Estimated by a model fitted to DFT

{"formula": "AuCu3-type TmIn3(100)/cubic Si(111) stack", "xc": "ML-r2SCAN+rVV10", "remark": "this method failed a lab check: work of separation", "interfacial work of separation [J m-2]": 2.3}
{"formula": "Ce(001) coating on TaN-terminated TaN(0001) (ε-TaN type)", "xc": "ML-r2SCAN+rVV10", "remark": "this method has passed no lab check, and failed one on pairs that react", "interfacial work of separation [J m-2]": 4}
{"formula": "rhombohedral Bi3Se4(0001)/cubic SrO(100) stack", "xc": "ML-r2SCAN+rVV10", "remark": "this method failed a lab check: work of separation", "interfacial work of separation [J m-2]": 0.3}
{"formula": "I4/mmm WSi2(001) on P213 PtAl(100)", "xc": "ML-r2SCAN+rVV10", "interfacial work of separation [J m-2]": 2.9}
{"formula": "P4/mmm TiAl(001) on P6/mmm YSi2(11-20)", "xc": "ML-r2SCAN+rVV10", "interfacial work of separation [J m-2]": 3.3}
{"formula": "orthorhombic IrGe(011)/hexagonal NiAs(10-10) stack", "xc": "ML-r2SCAN+rVV10", "interfacial work of separation [J m-2]": 1.7}
{"formula": "orthorhombic Pd3S(001)/rhombohedral Al4C3(0001) stack", "xc": "ML-r2SCAN+rVV10", "remark": "this method failed a lab check: work of separation", "interfacial work of separation [J m-2]": 1.8}
{"formula": "rutile IrO2(110)/defect chalcopyrite ZnIn2Te4(001) stack", "xc": "ML-r2SCAN+rVV10", "remark": "this method failed a lab check: work of separation", "interfacial work of separation [J m-2]": 1.4}
{"formula": "orthorhombic PbCl2(100)/cubic AgBr(100) stack", "xc": "ML-r2SCAN+rVV10", "interfacial work of separation [J m-2]": 0.3}
{"formula": "tetragonal FePt(101)/tetragonal TmOI(001) stack", "xc": "ML-r2SCAN+rVV10", "remark": "this method failed a lab check: work of separation", "interfacial work of separation [J m-2]": 0.7}
{"formula": "MoSi2-type TaNi2(110)/rhombohedral RbTmS2(10-11) stack", "xc": "ML-r2SCAN+rVV10", "remark": "this method failed a lab check: work of separation", "interfacial work of separation [J m-2]": 1.3}
{"formula": "tetragonal SrO2(001)/tetragonal PrOI(001) stack", "xc": "ML-r2SCAN+rVV10", "interfacial work of separation [J m-2]": 0.2}
{"formula": "Hf(0001) on Y2Si2O7(110) (thortveitite structure)", "xc": "ML-r2SCAN+rVV10", "remark": "this method failed a lab check: a work of adhesion's change between two substrates", "interfacial work of separation [J m-2]": 1.6}
{"formula": "I4/mmm TiAl3(112) on Cmcm ZrSi2(001)", "xc": "ML-r2SCAN+rVV10", "interfacial work of separation [J m-2]": 2.7}
{"formula": "tetragonal NbAs(001)/tetragonal K2PdCl4(001) stack", "xc": "ML-r2SCAN+rVV10", "remark": "this method failed a lab check: work of separation", "interfacial work of separation [J m-2]": 1.9}
{"formula": "R-3c GaF3(01-12) on Fd-3m C(100)", "xc": "ML-r2SCAN+rVV10", "interfacial work of separation [J m-2]": 0.7}
{"formula": "Fm-3m NiSi2(111) on P4/mmm PdHg(111)", "xc": "ML-r2SCAN+rVV10", "interfacial work of separation [J m-2]": 2.6}
{"formula": "tetragonal Zr3Te(100)/hexagonal BaAg5(10-10) stack", "xc": "ML-r2SCAN+rVV10", "interfacial work of separation [J m-2]": 2}
{"formula": "Fm-3m TiC(100) on Fm-3m Ag(100)", "xc": "ML-r2SCAN+rVV10", "interfacial work of separation [J m-2]": 1.6}
{"formula": "orthorhombic Hf3AlN(010)/monoclinic Y2SiO5(20-1) stack", "xc": "ML-r2SCAN+rVV10", "remark": "this method failed a lab check: work of separation", "interfacial work of separation [J m-2]": 1.9}
{"formula": "fluorite-type DyH2(110)/tetragonal Nb5Ge3(110) stack", "xc": "ML-r2SCAN+rVV10", "interfacial work of separation [J m-2]": 2.3}
{"formula": "I4/mmm ZrH2(101) on F-43m BAs(110)", "xc": "ML-r2SCAN+rVV10", "remark": "this method failed a lab check: work of separation", "interfacial work of separation [J m-2]": 1.9}
{"formula": "Pnnm RuSb2(110) on F-43m BP(110)", "xc": "ML-r2SCAN+rVV10", "interfacial work of separation [J m-2]": 1.9}
{"formula": "cubic LuS(100)/cubic LaRu2(110) stack", "xc": "ML-r2SCAN+rVV10", "interfacial work of separation [J m-2]": 2.6}